{"compound": "rhombohedral B2In3Ir12Nb", "space_group": "R3m, no. 160", "method": "ML-HSE06", "predicted band gap [eV]": 0.00}
{"compound": "tetragonal BaBi2", "space_group": "I4/mmm, no. 139", "method": "ML-HSE06", "predicted band gap [eV]": 0.00}
{"compound": "Ca2Ti3O8", "space_group": "Pmmn", "method": "an ML model of an optimally tuned hybrid with spin-orbit coupling", "predicted band gap [eV]": 4.99}
{"compound": "tetragonal AlCsS2", "space_group": "P-4m2, no. 115", "method": "ML-HSE06", "predicted band gap [eV]": 3.72}
{"compound": "orthorhombic Al5Hf6Nb", "space_group": "Cmmm, no. 65", "method": "ML-HSE06", "predicted band gap [eV]": 0.00}
{"compound": "triclinic CsF5OTe", "space_group": "P1, no. 1", "method": "ML-HSE06", "predicted band gap [eV]": 4.96}
{"compound": "monoclinic Ag7Fr2P9PtSr14", "space_group": "C2, no. 5", "method": "ML-G0W0 with spin-orbit coupling", "predicted band gap [eV]": 0.99}
{"compound": "orthorhombic Cl5Cs3H6I3K5", "space_group": "P222_1, no. 17", "method": "ML-HSE06", "predicted band gap [eV]": 5.54}
{"compound": "tetragonal As4BeSi2Zn", "space_group": "I-42m, no. 121", "method": "ML-HSE06", "predicted band gap [eV]": 0.86}
{"compound": "monoclinic AsCuNi3Se4", "space_group": "Pm, no. 6", "method": "ML-HSE06", "predicted band gap [eV]": 0.00}
{"compound": "monoclinic NaNb13O33", "space_group": "C2/m, no. 12", "method": "ML-DD-RSH-CAM with spin-orbit coupling", "predicted band gap [eV]": 4.35}
{"compound": "rhombohedral SSc4SeSi2", "space_group": "R-3m, no. 166", "method": "ML-HSE06", "predicted band gap [eV]": 0.00}
{"compound": "Sr2ZrNb4O9", "space_group": "P4/mmm", "method": "ML-HSE06", "predicted band gap [eV]": 0.00}
{"compound": "monoclinic BiNpO4", "space_group": "P2_1/c, no. 14", "method": "ML-HSE06", "predicted band gap [eV]": 2.78}
{"compound": "monoclinic Ga8Lu17O43TcTi2", "space_group": "Pc, no. 7", "method": "ML-PBE0", "predicted band gap [eV]": 3.30}
{"compound": "trigonal CuSeTeY", "space_group": "P3m1, no. 156", "method": "ML-DD-RSH-CAM with spin-orbit coupling", "predicted band gap [eV]": 1.58}
{"compound": "orthorhombic AgCl4NaTl2", "space_group": "Imma, no. 74", "method": "ML-HSE06", "predicted band gap [eV]": 3.36}
{"compound": "rhombohedral Cu3Mg2O6Sb", "space_group": "R-3c, no. 167", "method": "ML-HSE06", "predicted band gap [eV]": 2.51}
{"compound": "B20 manganese monogermanide", "method": "ML-HSE06", "predicted band gap [eV]": 0.00}
{"compound": "triclinic NbO7Y3", "space_group": "P-1, no. 2", "method": "ML-HSE06", "predicted band gap [eV]": 4.43}
{"compound": "triclinic C13H16N4O2", "space_group": "P-1, no. 2", "method": "ML-HSE06", "predicted band gap [eV]": 3.73}
{"compound": "monoclinic Ba2ClCsS4Sn", "space_group": "P2_1/c, no. 14", "method": "ML-HSE06", "predicted band gap [eV]": 3.73}
{"compound": "orthorhombic ordered FrBr0.5Cl0.5", "space_group": "Cmc2_1, no. 36", "method": "ML-HSE06", "predicted band gap [eV]": 5.00}
{"compound": "cubic In2O4W", "space_group": "Fd-3m, no. 227", "method": "ML-HSE06", "predicted band gap [eV]": 2.00}